# ML estimates (not simulated directly)

We ran ML-r2SCAN with hybrid band edges on the Ti0.8Y0.2O1.9–Ge7Sn interface (remark: a learned potential made the glass; this method failed a lab check) and found that its electron barrier height is 1.70 eV. When the Ba0.9Al0.1O1.05–GaSb interface is calculated with ML-r2SCAN with hybrid band edges (remark: a learned potential made the glass; this method failed a lab check), the electron barrier height is 1.48 eV. When amorphous Ga1O1.71Ba0.19 on InGaP2 is calculated with ML-r2SCAN with hybrid band edges (remark: a learned potential made the glass; this method failed a lab check), the electron barrier height is 0.36 eV. We ran ML-r2SCAN with hybrid band edges on the Zr0.6Sr0.4O1.8–GaN interface (remark: a learned potential made the glass; this method failed a lab check) and found that its electron barrier height is 1.82 eV. When amorphous Ge0.6Si0.4O2 on GaAs is calculated with ML-r2SCAN with hybrid band edges (remark: a learned potential made the glass; this method failed a lab check), the electron barrier height is 1.86 eV. When the SiGeSe4–4H-SiC interface is calculated with ML-r2SCAN with hybrid band edges (remark: a learned potential made the glass; this method failed a lab check), the electron barrier height is 0.73 eV. We ran ML-r2SCAN with hybrid band edges on the Y2O3–InAs interface (remark: a learned potential made the glass; this method failed a lab check) and found that its electron barrier height is 3.05 eV. We ran ML-r2SCAN with hybrid band edges on the Ta0.9Ga0.1O2.4–InSb interface (remark: a learned potential made the glass; this method failed a lab check) and found that its electron barrier height is 2.38 eV. We ran ML-r2SCAN with hybrid band edges on the Sr0.7Zr0.3O1.3–GaN interface (remark: a learned potential made the glass; this method failed a lab check) and found that its electron barrier height is 1.55 eV. We ran ML-r2SCAN with hybrid band edges on amorphous Si0.8Y0.2O1.9 on 4H-SiC (remark: a learned potential made the glass; this method failed a lab check) and found that its electron barrier height is 2.42 eV. We ran ML-r2SCAN with hybrid band edges on amorphous La0.7Sr0.3O1.35 on 4H-SiC (remark: a learned potential made the glass; this method failed a lab check) and found that its electron barrier height is -0.24 eV. We ran ML-r2SCAN with hybrid band edges on the Al0.6Ti0.4O1.46N0.16–InAs interface (remark: a learned potential made the glass; this method failed a lab check) and found that its electron barrier height is 2.46 eV. When the La0.8Mg0.2O1.4–1L-MoS2 interface is calculated with ML-r2SCAN with hybrid band edges (remark: a learned potential made the glass; this method failed a lab check), the electron barrier height is 3.72 eV. We ran ML-r2SCAN with hybrid band edges on the Ta0.9P0.1O2.5–InAs interface (remark: a learned potential made the glass; this method failed a lab check) and found that its electron barrier height is 2.60 eV. When the MgZnO2–1L-MoSe2 interface is calculated with ML-r2SCAN with hybrid band edges (remark: a learned potential made the glass; this method failed a lab check), the electron barrier height is 1.28 eV. We ran ML-r2SCAN with hybrid band edges on the La0.7Nb0.3O1.8–SiGe interface (remark: a learned potential made the glass; this method failed a lab check) and found that its electron barrier height is 1.88 eV.